| formula | method | remark | predicted Tauc gap [eV] |
|---|---|---|---|
| amorphous Ta67Sr33 oxide | ML-r2SCAN with HSE06's shift | a learned potential made the glass; this method failed a lab check | 4.9 |
| amorphous Ta55Si22Al20Ba3 oxide | ML-r2SCAN with HSE06's shift | a learned potential made the glass; this method failed a lab check | 4.9 |
| amorphous HfAlSi (atomic ratio Hf:Al:Si = 44:35:21) | ML-r2SCAN with HSE06's shift | a learned potential made the glass; this method failed a lab check | 2.8 |
| amorphous Hf–Al–Zr–O–N (33.9 at.% Hf, 3.9 at.% Al, 1.6 at.% Zr, 27.9 at.% O and 32.7 at.% N) | ML-r2SCAN with HSE06's shift | a learned potential made the glass; this method failed a lab check | 3.2 |
| amorphous InGeTeSe (atomic ratio In:Ge:Te:Se = 30:14:7:49) | ML-r2SCAN with HSE06's shift | a learned potential made the glass; this method failed a lab check | 1.0 |
| amorphous Ti12Si9.7Al9.7K7.3O61.4 | ML-r2SCAN with HSE06's shift | a learned potential made the glass; this method failed a lab check | 4.7 |
| amorphous Te22.7Zn13.6Ti1.5O62.1 | ML-r2SCAN with HSE06's shift | a learned potential made the glass; this method failed a lab check | 3.7 |
| amorphous Hf79Ti12Si9 oxide | ML-r2SCAN with HSE06's shift | a learned potential made the glass; this method failed a lab check | 4.4 |
| amorphous As66Ca34 oxynitride with 19% N | ML-r2SCAN with HSE06's shift | a learned potential made the glass; this method failed a lab check | 4.0 |
| amorphous Si–B–Al–O–N (20.4 at.% Si, 17 at.% B, 4.2 at.% Al, 30.4 at.% O and 28.1 at.% N) | ML-r2SCAN with HSE06's shift | a learned potential made the glass; this method failed a lab check | 5.1 |
| amorphous Sn20.7Si12.7O66.7 | ML-r2SCAN with HSE06's shift | a learned potential made the glass; this method failed a lab check | 3.1 |
| amorphous As40Sn46Te14 | ML-r2SCAN with HSE06's shift | a learned potential made the glass; this method failed a lab check | 0.3 |
| amorphous In36Si26Sn20Zn18 oxide | ML-r2SCAN with HSE06's shift | a learned potential made the glass; this method failed a lab check | 2.9 |
| amorphous Nb26.6Hf2.3O71.1 | ML-r2SCAN with HSE06's shift | a learned potential made the glass; this method failed a lab check | 4.2 |
| amorphous InGeTeSe (atomic ratio In:Ge:Te:Se = 10:12:22:56) | ML-r2SCAN with HSE06's shift | a learned potential made the glass; this method failed a lab check | 1.1 |
| amorphous GeTeS (atomic ratio Ge:Te:S = 18:43:39) | ML-r2SCAN with HSE06's shift | a learned potential made the glass; this method failed a lab check | 0.9 |
| amorphous Sc66Ba28Nb6 oxide | ML-r2SCAN with HSE06's shift | a learned potential made the glass; this method failed a lab check | 4.9 |
| amorphous AsSbTe (atomic ratio As:Sb:Te = 21:11:68) | ML-r2SCAN with HSE06's shift | a learned potential made the glass; this method failed a lab check | 0.6 |
| amorphous Hf20.9La8.7Ti3.1Zr2.1O65.2 | ML-r2SCAN with HSE06's shift | a learned potential made the glass; this method failed a lab check | 4.6 |
| amorphous Ge25.8Ta6.5O67.7 | ML-r2SCAN with HSE06's shift | a learned potential made the glass; this method failed a lab check | 5.1 |
| amorphous Si87Ti13 oxynitride with 22% N | ML-r2SCAN with HSE06's shift | a learned potential made the glass; this method failed a lab check | 3.9 |
| amorphous Lu24.6Ta11O64.4 | ML-r2SCAN with HSE06's shift | a learned potential made the glass; this method failed a lab check | 5.0 |
| amorphous MgSbTeSe (atomic ratio Mg:Sb:Te:Se = 6:25:21:48) | ML-r2SCAN with HSE06's shift | a learned potential made the glass; this method failed a lab check | 1.1 |
| amorphous Hf50Nb27Si23 oxide | ML-r2SCAN with HSE06's shift | a learned potential made the glass; this method failed a lab check | 4.5 |
| amorphous Hf22.7Al10.6La2.1O64.5 | ML-r2SCAN with HSE06's shift | a learned potential made the glass; this method failed a lab check | 5.7 |
| amorphous Zn13.1W12.1Si8.4O66.3 | ML-r2SCAN with HSE06's shift | a learned potential made the glass; this method failed a lab check | 4.4 |
| amorphous SbTeSe (atomic ratio Sb:Te:Se = 60:13:27) | ML-r2SCAN with HSE06's shift | a learned potential made the glass; this method failed a lab check | 0.5 |
| amorphous Sn27.7Ga4.6Zn2.8O65 | ML-r2SCAN with HSE06's shift | a learned potential made the glass; this method failed a lab check | 2.2 |
| amorphous Si52Ge28Al20 oxide | ML-r2SCAN with HSE06's shift | a learned potential made the glass; this method failed a lab check | 5.5 |
| amorphous Al82Hf12Ta6 oxide | ML-r2SCAN with HSE06's shift | a learned potential made the glass; this method failed a lab check | 5.4 |
| amorphous Ti4Si | ML-r2SCAN with HSE06's shift | a learned potential made the glass; this method failed a lab check | 3.0 |
| amorphous GeSbTeSe (atomic ratio Ge:Sb:Te:Se = 34:29:4:33) | ML-r2SCAN with HSE06's shift | a learned potential made the glass; this method failed a lab check | 0.5 |